# ML estimates for possibly hypothetical materials (not calculations)

ML-r2SCAN+rVV10 run on Li2O(110)/Al(111) interface finished: spacing = 2.3 Å
ML-r²SCAN run on CFeGaHoMn in C2/m finished: vibrational free energy (100 K) = 44 meV/atom
ML-HSE run on K2TlSb in Fm-3m finished: estimated band gap with spin-orbit coupling = 0.9 eV
ML-r2SCAN+rVV10 run on C5F5N9O6 in P-1 finished: distance to the next conduction band = 0.0 eV
ML-r2SCAN with spin–orbit coupling run on As4IO6Tl in P6/mmm finished: valence spin splitting coefficient α = 0.000 eV Å
ML-r²SCAN run on Au2InMg4 in R-3m finished: resistivity times mean free path = 13 ×10⁻¹⁶ Ω m²
ML-r²SCAN run on GdO4Sc in I4_1md, calculated at 300 K finished: lattice thermal conductivity (c) = 7 W/(m K)
ML-r2SCAN+rVV10 run on Sn-ended Zr2SnC(0001)/Sn(100) interface (remark: this method failed a lab check) finished: work of adhesion (at most twice the metal's surface energy) = 1.2 J/m²
ML-r²SCAN run on lanthanum dicyanamide (LaC6N9) in Cmcm finished: total infrared intensity = 12680 km/mol
ML-r2SCAN with spin–orbit coupling run on Cl2I2Rb2Sr in I4/mmm finished: valence spin splitting coefficient α = 0.000 eV Å
ML-r2SCAN+U run on CoVO4 in P-421m finished: estimated least direct gap = 0.9 eV
ML-r2SCAN with spin–orbit coupling run on BaCsF11GeHf in Amm2 finished: r2SCAN gap with the coupling = 7.3 eV